Estimates, from a fitted model

# ML-estimated modulus of elasticity [gigapascals]
LaYb2C5 | 112
Zr0.98Si0.02 | 101
Ti<sub>0.65</sub>Ta<sub>0.11</sub>Si<sub>0.192</sub>V<sub>0.048</sub>C | 332
C<sub>5</sub>Ge<sub>3</sub> | 435
FeMoNb | 246
S<sub>12</sub>SeSi<sub>5</sub>Sn<sub>6</sub>V<sub>2</sub> | 53
Sm2SrAl2S7 | 78
Ni<sub>0.48</sub>Cu<sub>0.52</sub> | 171
Zr<sub>2</sub>Al<sub>0.56</sub>Sn<sub>0.44</sub>N | 221
AlP<sub>3</sub>Ti<sub>4</sub> | 223
Lu<sub>0.92</sub>Tb<sub>0.08</sub> | 70
Cu<sub>2</sub>NbO<sub>6</sub>Y (No. 225) | 138
V<sub>0.51</sub>W<sub>0.49</sub> | 205
Co<sub>2</sub>Hf<sub>2</sub>O<sub>7</sub> | 282
Ta<sub>0.98</sub>Ti<sub>0.98</sub>Zr<sub>0.004</sub>V<sub>0.036</sub>C<sub>2</sub> | 518
Ti0.18Al0.82N | 283
AuGe<sub>0.1</sub>Sn<sub>1.9</sub> | 60
Ca<sub>2</sub>Cu<sub>3</sub>O<sub>7</sub>Y | 168
As<sub>2</sub>Ni<sub>2</sub>TiZn | 142
Pd<sub>0.1</sub>Zr<sub>0.9</sub>Cl<sub>0.94</sub> | 62
Ti4O (Cmce) | 174
AlCa | 59
RuGe<sub>0.2</sub>Si<sub>0.8</sub> | 259
AlN<sub>3</sub>Sc<sub>4</sub> | 267